Surrogate-model predictions

Crystal; Symmetry; System; Theory; Result
alpha-Al2O3; R-3c, rhombohedral; V_Al–V_Al complex; estimated hybrid DFT (HSE06); complex binding energy (V_Al (q = +1) + V_Al (q = +1) → (V_Al–V_Al) (q = +2), > 0 is attractive) 0.97 eV
zinc-blende GaP; -; Cu_Ga–Zn_Ga complex; ML-estimated hybrid DFT (HSE06); complex binding energy (EF at the VBM, > 0 is attractive) 0.21 eV
monoclinic HfO2; P21/c, monoclinic; P_Hf–P_Hf complex; ML-estimated hybrid DFT (HSE06); complex binding energy (P_Hf (q = -1) + P_Hf (q = -1) → (P_Hf–P_Hf) (q = -2), > 0 is attractive) 0.8 eV
2H-MoS2; P63/mmc, hexagonal; Si_Mo–O_i complex; ML-hybrid DFT (HSE06); complex binding energy (Si_Mo (q = -1) + O_i (q = 0) → (Si_Mo–O_i) (q = -1), > 0 is attractive) 0.45 eV
bixbyite In2O3; Ia-3, cubic; Ba_In–Mg_In complex; surrogate hybrid DFT (HSE06); complex binding energy (Ba_In (q = 0) + Mg_In (q = -1) → (Ba_In–Mg_In) (q = -1), > 0 is attractive) 0.58 eV
alpha-quartz SiO2; P3221, trigonal; Fe_i–O_i complex; ML-hybrid DFT (HSE06); complex binding energy (Fe_i (q = 0) + O_i (q = -1) → (Fe_i–O_i) (q = -1), > 0 is attractive) 2.82 eV
cubic B1 N1; F-43m, cubic; V_B–Li_i complex; surrogate hybrid DFT (HSE06); complex binding energy (V_B (q = -1) + Li_i (q = +1) → (V_B–Li_i) (q = 0), > 0 is attractive) 3.63 eV
monoclinic Hf1 O4 Zr1; Pc, monoclinic; Ge_Zr–Y_Hf complex, ordered alloy phase; ML-estimated hybrid DFT (HSE06); complex binding energy (neutral pair from neutral constituents, > 0 is attractive) 0.49 eV
Si-I; -; N_i–Ni_i complex; estimated hybrid DFT (HSE06); complex binding energy (neutral pair from neutral constituents, > 0 is attractive) 0.76 eV
fluorite CaF2; -; O_F–V_F complex; surrogate hybrid DFT (HSE06); complex binding energy (O_F (q = -1) + V_F (q = 0) → (O_F–V_F) (q = -1), > 0 is attractive) 0.11 eV
zinc-blende SiGe; -; As_Si–Ni_i complex, ordered alloy phase; surrogate hybrid DFT (HSE06); complex binding energy (EF at the CBM, > 0 is attractive) 0.08 eV
4H-SiC; P63mc, hexagonal; I_Si–N_C complex; ML-hybrid DFT (HSE06); complex binding energy (I_Si (q = +1) + N_C (q = +1) → (I_Si–N_C) (q = +2), > 0 is attractive) 0.44 eV
rutile SnO2; P42/mnm; Nb on Sn's site next to Ta on Sn's site; ML-predicted hybrid DFT (HSE06); complex binding energy (EF at the VBM, > 0 is attractive) -0.22 eV
diamond (C); -; Cl_C–O_C complex; ML-estimated hybrid DFT (HSE06); complex binding energy (Cl_C (q = +2) + O_C (q = +1) → (Cl_C–O_C) (q = +3), > 0 is attractive) 2.96 eV
wurtzite GaN; P63mc, hexagonal; Sb_Ga–Mn_i complex; ML-hybrid DFT (HSE06); complex binding energy (Sb_Ga (q = +2) + Mn_i (q = +2) → (Sb_Ga–Mn_i) (q = +4), > 0 is attractive) -1.86 eV
sinoite (Si2N2O); -; Mg_Si–O_N complex; ML-estimated hybrid DFT (HSE06); complex binding energy (Mg_Si (q = -2) + O_N (q = +1) → (Mg_Si–O_N) (q = -1), > 0 is attractive) 3.07 eV
alpha-quartz GeO2; -; Fe_Ge–Li_Ge complex; ML-predicted hybrid DFT (HSE06); complex binding energy (Fermi level at the host's own trapped hole's level, > 0 is attractive) 0.75 eV
wurtzite ZnO; P63mc; Al on Zn's site next to Zr on Zn's site; ML-estimated hybrid DFT (HSE06); complex binding energy (neutral pair from neutral constituents, > 0 is attractive) -0.87 eV
β-Ga2O3; C2/m; interstitial Ga next to interstitial O; surrogate hybrid DFT (HSE06); complex binding energy (neutral pair from neutral constituents, > 0 is attractive) 4.15 eV
cubic Sc2O3; -; As_O–C_O complex; ML-estimated hybrid DFT (HSE06); complex binding energy (EF at the CBM, > 0 is attractive) -0.17 eV
rhombohedral perovskite LaAlO3; -; Ti_Al–W_Al complex; ML-predicted hybrid DFT (HSE06); complex binding energy (Ti_Al (q = 0) + W_Al (q = 0) → (Ti_Al–W_Al) (q = 0), > 0 is attractive) 0.24 eV
cubic Y2O3; Ia-3, cubic; La_Y–Na_Y complex; ML-predicted hybrid DFT (HSE06); complex binding energy (neutral pair from neutral constituents, > 0 is attractive) 0.41 eV
alpha-SnO; P4/nmm, tetragonal; Si_Sn–W_Sn complex; ML-predicted hybrid DFT (HSE06); complex binding energy (Si_Sn (q = 0) + W_Sn (q = 0) → (Si_Sn–W_Sn) (q = 0), > 0 is attractive) -0.02 eV
diamond-cubic Ge; -; As_Ge–F_Ge complex; ML-predicted hybrid DFT (HSE06); complex binding energy (EF at the CBM, > 0 is attractive) 1.41 eV